The following values are all machine-learning estimates of the named functional's results, rather than calculations or measurements. Some random noise has been added.

Result for a single Sc interstitial at the plane of contact between Lu3Si5 and Ge(111) (remark: an idealized interface), ML-predicted r2SCAN level, dopant segregation energy (best interface site relative to the semiconductor interior, negative if the interface is preferred): -2.36 eV.
Next is a substitutional Al atom where TiAl meets Si(111) (remark: an idealized interface), where ML-predicted r2SCAN puts the segregation energy (negative when the best interface site is more stable than a site inside the semiconductor) at about -1.2 eV.
For the segregation energy (final minus initial energy as the dopant leaves the semiconductor interior for the best interface site) of the O interstitial at the interface of Gd on Si(001) (remark: an idealized interface), ML-predicted r2SCAN yields about -1.43 eV.
The value we adopt for the ML-predicted r2SCAN bulk-to-interface segregation energy of the Pt interstitial at the Si(001) face beneath a layer of TaC (remark: an idealized interface) is -2.73 eV.
For the best-site segregation energy of Ga on the Si sublattice at the Si(001) face beneath a layer of Zr5Ge3 (remark: an idealized interface), ML-predicted r2SCAN yields about -1.3 eV.
For the segregation energy per dopant atom of a single Mg atom replacing Si in the interfacial region of Zr5Te4 (relaxed from COD 8101423)/Si(001) (remark: an idealized interface), ML-predicted r2SCAN yields about -2.97 eV.
The table lists the ML-predicted r2SCAN segregation energy per dopant atom for one Ga atom in place of a host Ge atom in the interfacial region of GdSi/Ge(110) (remark: an idealized interface) as -0.2 eV.
If ML-predicted r2SCAN is used for an interface between amorphous Zn0.7Zr0.3O1.3 and Si(001) containing As on a host lattice site (remark: an idealized interface; a learned potential made the glass), the resulting interfacial dopant segregation energy is about -0.40 eV.
Here the segregation energy (final minus initial energy as the dopant leaves the semiconductor interior for the best interface site) for TiAl on Si(110) with one Mg atom in place of a host Si atom at the interface (remark: an idealized interface) is given by ML-predicted r2SCAN as -3.0 eV.
The predicted solute segregation energy (energy with the dopant at its preferred interface site less that with it in the semiconductor) for substitutional Te on the Si site placed at the Sr-on-SiGe(001) interface (remark: an idealized interface), using ML-predicted r2SCAN, is about -4.98 eV.
Turning to the Au_i defect at the interface between amorphous La0.6Sc0.4O1.5 and SiGe(001) (remark: an idealized interface; a learned potential made the glass), the ML-predicted r2SCAN dopant segregation energy (positive if the dopant prefers the semiconductor interior to every interface site) amounts to -1.3 eV.
ML-predicted r2SCAN puts the best-site segregation energy (interface minus semiconductor interior) for an extra Pd atom between lattice sites at the boundary between Si(110) and a film of PdCu3 (remark: an idealized interface) at -1.6 eV.
The ML-predicted r2SCAN functional places the solute segregation energy (energy with the dopant at its preferred interface site less that with it in the semiconductor) for FeB4 (relaxed from COD 1512396) on SiGe(001) with In on the Si sublattice at the interface (remark: an idealized interface) at about -1.0 eV.
Result for P on a host lattice site at the interface between ZrSi and Si(110) (remark: an idealized interface), ML-predicted r2SCAN level, dopant segregation energy: -0.80 eV.
We consider the P_Si substitutional defect at the interface of ScIr on Si(110) (remark: an idealized interface), for which the ML-predicted r2SCAN segregation energy (final minus initial energy as the dopant leaves the semiconductor interior for the best interface site) is about -1.22 eV.
The value we adopt for the ML-predicted r2SCAN interfacial segregation energy (energy at the preferred interface site, taking the semiconductor interior as zero) of the HfGe/Si(110) interface with the C_Si substitutional defect (remark: an idealized interface) is -1.32 eV.
Checked the ML-predicted r2SCAN solute segregation energy (energy with the dopant at its preferred interface site less that with it in the semiconductor) for the amorphous Ta0.8B0.2O2.3/Si3Ge(001) interface with the Bi_Si substitutional defect (remark: an idealized interface; a learned potential made the glass) and got -0.5 eV.
In the ML-predicted r2SCAN description of Sn substituting for Si at an interface site in the amorphous Ta0.7Ga0.3O2.2/Si(001) stack (remark: an idealized interface; a learned potential made the glass), the bulk-to-interface transfer energy (dopant energy at the best interface site minus that in the semiconductor) is -0.31 eV.
